{"compound": "NbIr3La4O12", "space_group": "R-3m", "method": "ML-r²SCAN", "electronic permittivity": 7.63}
{"compound": "LaSc2N3", "space_group": "P3", "method": "ML-HSE", "electronic permittivity": 7.89}
{"compound": "VAg2LiS4", "space_group": "Pmn2_1", "method": "ML-r²SCAN", "electronic permittivity by r2SCAN": 7.69}
{"compound": "ZrSr2F8", "space_group": "I-42m", "method": "ML-HSE", "electronic permittivity": 2.21}
{"compound": "Fe4TaNb3O16", "space_group": "Pmm2", "method": "ML-GGA-PBEsol", "electronic permittivity": 7.93}
{"compound": "LuSc3O6", "space_group": "Cmc2_1", "method": "ML-r²SCAN", "electronic permittivity": 4.50}
{"compound": "Mo2Tl2LiFrF10", "space_group": "R-3", "method": "ML-HSE", "electronic permittivity": 2.67}
{"compound": "GaGeH3CO3", "space_group": "P-31c", "method": "ML-r²SCAN", "electronic permittivity": 2.86}
{"compound": "PdMo8Sn3O24", "space_group": "C2", "method": "ML-r²SCAN", "electronic permittivity": 6.38}
{"compound": "Hf2LuEuO7", "space_group": "Fd-3m", "method": "ML-r2SCAN and HSE06", "electronic permittivity": 4.07}
{"compound": "In3AsS3", "space_group": "Cm", "method": "ML-r²SCAN", "electronic permittivity by r2SCAN": 6.75}
{"compound": "NbTlO4", "space_group": "C2/c", "method": "ML-HSE", "electronic permittivity": 5.22}
{"compound": "SnCeK2Se4", "space_group": "P2/m", "method": "ML-HSE", "electronic permittivity": 7.19}
{"compound": "Al4La2O9", "space_group": "Pbam", "method": "ML-r²SCAN", "electronic permittivity": 3.55}
{"compound": "TbRbO2", "space_group": "P6_3/mmc", "method": "ML-r²SCAN", "electronic permittivity by r2SCAN": 3.53}
{"compound": "La2ThInGaS8", "space_group": "Cmc21", "method": "ML-r²SCAN", "electronic permittivity": 6.43}
{"compound": "CdMg2As2", "space_group": "Ibca", "method": "ML-r2SCAN and r2SCAN+rVV10", "electronic permittivity": 9.7}
{"compound": "CuSF3", "space_group": "P2_12_12_1", "method": "ML-r2SCAN and HSE06", "electronic permittivity": 2.86}
{"compound": "MoCaO4", "space_group": "F-43m", "method": "ML-HSE06, on the structure from r2SCAN+U", "electronic permittivity": 2.19}
{"compound": "Sr4Mg2Sb3H3", "space_group": "P4/nmm", "method": "ML-r²SCAN", "electronic permittivity": 7.50}
{"compound": "Ca2GeO4", "space_group": "Pnma", "method": "ML-HSE06, on the structure from r2SCANh", "electronic permittivity in HSE06": 2.87}
{"compound": "PtAs2S4O16", "space_group": "P1", "method": "ML-r2SCAN and r2SCAN+rVV10", "electronic permittivity": 3.07}
{"compound": "ZnSrAsF", "space_group": "P4/nmm", "method": "ML-HSE", "electronic permittivity": 6.70}
{"compound": "ordered W0.75Mo0.25Se2", "space_group": "P-6m2", "method": "ML-HSE", "electronic permittivity": 11.8}